Machine-learning estimates, not calculations

estimated r2SCAN+rVV10 run on Pbam red lead (100) covered by Imm2 Cu2SnTe3 (010) (remark: this method failed a lab check: work of separation) finished: work of separation (WoS) = 0.37 J/m2
estimated r2SCAN+rVV10 run on Pm-3m NdZn(111) on P63/mmc BaAgP(11-20) (remark: this method failed a lab check: work of separation) finished: work of separation (WoS) = 1.64 J/m2
estimated r2SCAN+rVV10 run on C2/c LiTa3O8 (110) covered by P213 PdGa (100) (remark: this method failed a lab check: work of separation) finished: work of separation (WoS) = 0.56 J/m2
estimated r2SCAN+rVV10 run on R-3m Ti5Al2C3(0001) on Cmcm CaAg(010) finished: work of separation (WoS) = 1.95 J/m2
estimated r2SCAN+rVV10 run on Pm-3m YAg (110) covered by P4/mmm CoPt (001) finished: work of separation (WoS) = 3.76 J/m2
estimated r2SCAN+rVV10 run on R-3m PtCoO2 (11-20) covered by P3121 IrGe4 (10-11) finished: work of separation (WoS) = 2.37 J/m2
estimated r2SCAN+rVV10 run on R3m Sb2TeSe2 (0001) covered by P42/nmc hafnium oxide (001) finished: work of separation (WoS) = 0.3 J/m2
estimated r2SCAN+rVV10 run on Pnma sodium magnesium fluoride (010) covered by I4/mmm zirconium dihydride (101) (remark: this method failed a lab check: work of separation) finished: work of separation (WoS) = 0.61 J/m2
estimated r2SCAN+rVV10 run on P-31c Ti6O (10-10) covered by P63/mmc zinc (0001) finished: work of separation (WoS) = 3.26 J/m2
estimated r2SCAN+rVV10 run on I4/mmm Y2BiO2 (103) covered by Pm-3m TmTl (100) finished: work of separation (WoS) = 2.01 J/m2
estimated r2SCAN+rVV10 run on P2/c indium tantalate (010) covered by C2/c tantalum pentoxide (111) finished: work of separation (WoS) = 1.33 J/m2
estimated r2SCAN+rVV10 run on I4/m Nb5Te4 (110) covered by Fm-3m silver (100) finished: work of separation (WoS) = 1.09 J/m2
estimated r2SCAN+rVV10 run on Fm-3m lithium telluride (110) covered by R-3m NaTmS2 (10-14) finished: work of separation (WoS) = 0.48 J/m2
estimated r2SCAN+rVV10 run on P63/mmc barium nickelate (11-20) covered by Im-3m lithium (100) (remark: this method failed a lab check: work of separation) finished: work of separation (WoS) = 2.29 J/m2
estimated r2SCAN+rVV10 run on Fm-3m platinum (100) covered by Pmmn Cu3Sn (001) finished: work of separation (WoS) = 3.77 J/m2
estimated r2SCAN+rVV10 run on I4/mmm titanium hydride (101) covered by Fddd titanium disilicide (001) finished: work of separation (WoS) = 2.5 J/m2
estimated r2SCAN+rVV10 run on I-4 Zr3Te (110) covered by Fd-3m LaRu2 (100) finished: work of separation (WoS) = 4.11 J/m2
estimated r2SCAN+rVV10 run on P42/mnm molybdenum dioxide (001) covered by Fd-3m MgCu2 (100) finished: work of separation (WoS) = 2.19 J/m2
estimated r2SCAN+rVV10 run on I-42d silica (101) covered by Fd-3m YNi2 (111) (remark: this method failed a lab check: work of separation) finished: work of separation (WoS) = 3.3 J/m2
estimated r2SCAN+rVV10 run on Pnma chrome carbide (001) covered by P42/n Hf3Ge (100) finished: work of separation (WoS) = 4.43 J/m2
estimated r2SCAN+rVV10 run on P63/mmc InGaO3 (0001) covered by P4/nmm lanthanum oxychloride (001) finished: work of separation (WoS) = 0.26 J/m2
estimated r2SCAN+rVV10 run on Fm-3m ThGe(100) on P4/mmm K2PtCl4(001) (remark: this method failed a lab check: work of separation) finished: work of separation (WoS) = 0.81 J/m2
estimated r2SCAN+rVV10 run on Fm-3m titanium carbide (100) covered by P63/mmc PtSb (10-10) finished: work of separation (WoS) = 0.9 J/m2
estimated r2SCAN+rVV10 run on Pnnm CuSe2(001) on R-3m Sr2NBr(10-11) (remark: this method failed a lab check: work of separation) finished: work of separation (WoS) = 1.19 J/m2
estimated r2SCAN+rVV10 run on P42/ncm gold(I) iodide (001) covered by P4/nmm TaMoN (001) (remark: this method failed a lab check: work of separation) finished: work of separation (WoS) = 0.65 J/m2
estimated r2SCAN+rVV10 run on P42/mnm zinc fluoride (101) covered by Cmc21 disilicon dinitride oxide (100) finished: work of separation (WoS) = 2.68 J/m2
estimated r2SCAN+rVV10 run on Pnma iron monoboride (210) covered by Fd-3m SrPd2 (100) finished: work of separation (WoS) = 2.53 J/m2
estimated r2SCAN+rVV10 run on aluminum (111) on top of monoclinic tungsten trioxide-type tungsten trioxide (−101) (remark: this method failed a lab check: a work of adhesion's change between two substrates) finished: interfacial cleavage energy = 1.18 J/m2
estimated r2SCAN+rVV10 run on Pm-3m TmAu (100) covered by Fm-3m tantalum nitride (100) finished: work of separation (WoS) = 2.62 J/m2
estimated r2SCAN+rVV10 run on Fm-3m Co2FeSi(110) on P-4m2 AlInP2(112) [zincblende (110)] (remark: this method failed a lab check: work of separation) finished: work of separation (WoS) = 2.35 J/m2
estimated r2SCAN+rVV10 run on R-3m Y2C(10-14) on P6/mmm SrAg5(10-10) finished: work of separation (WoS) = 1.91 J/m2
estimated r2SCAN+rVV10 run on Fm-3m Na2O(111) on P-3m1 SnSe2(0001) finished: work of separation (WoS) = 0.45 J/m2